Properties predicted by machine learning for possibly hypothetical materials:

Calculations on the (011̄) surface of ClF₅Pd (P1̄) with ML-DFT (r2SCAN) yield an estimated electronic band gap of the surface of 0.91 eV.

With ML-r2SCAN+rVV10, we obtain for the (101) surface of AuBr₃Rb (I4/mmm) an estimated electronic band gap of the surface of 0.39 eV.

With ML-DFT (r2SCAN), we obtain for the (001) surface of Ca2HfSnN4 (P2/m) an estimated electronic band gap of the surface of 1.11 eV.

Calculations on the (101) surface of Fe₂O₆S (C2/m) with ML-r2SCAN+U yield an estimated electronic band gap of the surface of 1.96 eV.